Crystal & Space group & Theory & Result \\
\hline
AgCs$_{3}$Se$_{2}$ & R$\bar{3}$c & ML-r2SCAN & r2SCAN high-frequency relative permittivity 3.52 \\
PaFeCaO$_{5}$ & R3 & ML-HSE06, on the structure from r2SCAN & high-frequency dielectric constant ε$_{∞}$ 4.34 \\
GaYCaGeO$_{6}$ & Pm & ML-r2SCAN & r2SCAN high-frequency relative permittivity 4.03 \\
V$_{8}$Ti$_{7}$SiO$_{28}$ & P1 & ML-HSE06 & high-frequency dielectric constant ε$_{∞}$ 4.43 \\
CuSc2GaO6 & Ibca & ML-r2SCAN+U and HSE06 & high-frequency dielectric constant ε$_{∞}$ 5.20 \\
W$_{3}$TiCs$_{2}$O$_{12}$ & R$\bar{3}$m & ML-r2SCAN & r2SCAN high-frequency relative permittivity 5.16 \\
Mn$_{3}$Ba$_{4}$GeO$_{12}$ & R$\bar{3}$m & ML-HSE06 & high-frequency dielectric constant ε$_{∞}$ 4.85 \\
TlH$_{2}$AsO$_{3}$ & Pna2$_{1}$ & ML-HSE06 & high-frequency dielectric constant ε$_{∞}$ 3.13 \\
ZrBa$_{6}$O$_{8}$ & Fm$\bar{3}$m & ML-r2SCAN & high-frequency dielectric constant ε$_{∞}$ 3.68 \\
TbAgFr$_{2}$I$_{6}$ & Fm$\bar{3}$m & ML-r2SCAN & r2SCAN high-frequency relative permittivity 4.03 \\
PGaGeTe$_{4}$ & I$\bar{4}$ & ML-r2SCAN and r2SCAN+rVV10 & high-frequency dielectric constant ε$_{∞}$ 15.0 \\
Ta$_{4}$GdO$_{12}$ & Pm & ML-HSE06 & high-frequency dielectric constant ε$_{∞}$ 5.00 \\
BaInTe2AuSe2 & P3 & ML-HSE06 & high-frequency dielectric constant ε$_{∞}$ 8.8 \\
VNb$_{2}$Sr$_{3}$O$_{9}$ & P$\bar{3}$m1 & ML-HSE06, on the structure from r2SCAN+U & high-frequency dielectric constant ε$_{∞}$ 6.63 \\
In$_{4}$La$_{4}$O$_{11}$ & P1 & ML-r2SCAN & r2SCAN high-frequency relative permittivity 5.38 \\
Zr$_{3}$O$_{4}$F$_{4}$ & C2/c & ML-r2SCAN & r2SCAN high-frequency relative permittivity 3.80 \\